ML-r²SCAN+rVV10 shifted to the HSE06 gap gives C8H30N4O24Fe2 [P-1, No. 2] an estimated onset–gap separation (E_onset − E_gap) of 0.089 eV.

ML-r²SCAN+rVV10 predicts that Ac2PI2Cl [Ibam] (at 300 K) has a κL at 100 nm grain size of 1.17 W/(m K).

ML-DFT (r2SCAN) gives Y16Mg3Zn2Si14Sn21 [P-3m1] a density of states at the Fermi energy of 0.261 per eV per atom.

ML-DFT (r2SCAN) predicts that YCaCo4Ga2 [R-3m, No. 166] has an elastic constant C11 of 174 GPa.

ML-DFT (r2SCAN) gives CoMn2 [P-3m1, No. 164] a ρλ of 16.7 ×10⁻¹⁶ Ω m².

ML-DFT (r2SCAN) predicts that TbCu2Si2 [I4/mmm, No. 139] has a width of the photon-energy range with hyperbolic dispersion of 0.000 eV.

ML-DFT (r2SCAN) gives Mg6Ir2Pt [P-3m1, No. 164] a width of the photon-energy range with hyperbolic dispersion of 0.000 eV.

ML-DFT (r2SCAN) gives Y8CP3Se3 [R-3m, No. 166] a ρλ of 25.2 ×10⁻¹⁶ Ω m².

ML-DFT (r2SCAN) gives ZrCd2 [P6/mmm, No. 191] a percentage of solar radiation absorbed by an opaque slab of 45.6 %.

ML-r²SCAN+U gives Sr3InMo2O9 [Cm] an elastic constant C13 of 107 GPa.

ML-DFT (r2SCAN) predicts that SrGaSnH [P3m1] has an estimated SOC-corrected band gap of 0.56 eV.

ML-DFT (r2SCAN) gives CuLi8Sn2 [Immm, No. 71] a width of the photon-energy range with hyperbolic dispersion of 0.004 eV.

ML-r²SCAN+rVV10 shifted to the HSE06 gap predicts that Sn2O3 [R-3] has an ideal solar cell efficiency for a 0.5 μm thick absorber with direct absorption only of 0.7 %.

ML-DFT (r2SCAN) gives YZrRu2 [P4/mmm] a ρλ product along the least favorable axis of 12.0 ×10⁻¹⁶ Ω m².

ML-DFT (r2SCAN) gives Au2MnHf [P4/mmm] an elastic anisotropy (universal index) of 2.02.

ML-DFT (r2SCAN) predicts that C12H4O2S5 [P-1] has a compressional wave velocity of 3.55 km s⁻¹.